ML-r2SCAN, quasi-harmonic to first order predicts that Ru$_{2}$CaH$_{6}$ (Pnma) has an average linear CTE at room temperature (r2SCAN) of 14.6 10⁻⁶/K.
ML-r2SCAN, quasi-harmonic to first order gives Pb$_{2}$LaSb$_{2}$ (I4/mmm) an average linear CTE at room temperature (r2SCAN) of 17.7 10⁻⁶/K.
ML-r2SCAN predicts that Al$_{4}$S$_{9}$ (F-43m) has an average linear thermal expansivity at room temperature of 11.9 10⁻⁶/K.
ML-r2SCAN, quasi-harmonic to first order gives Sr4Ca3PtRh (Cmmm) an average linear CTE at room temperature (r2SCAN) of 15.9 10⁻⁶/K.
ML-r2SCAN predicts that VCaKO$_{4}$ (Pnma) has an average linear thermal expansivity at room temperature of 16.3 10⁻⁶/K.
ML-r2SCAN, quasi-harmonic to first order gives Os$_{4}$Pd$_{2}$Sc$_{3}$ (C2/m) an average linear CTE at room temperature (r2SCAN) of 7.6 10⁻⁶/K.
ML-r2SCAN gives IrNb$_{3}$ (Pm-3n) an average linear thermal expansivity at room temperature of 5.5 10⁻⁶/K.
ML-r2SCAN gives Sr$_{3}$Si$_{4}$ (P4$_{2}$/mnm) an average linear thermal expansivity at room temperature of 12.9 10⁻⁶/K.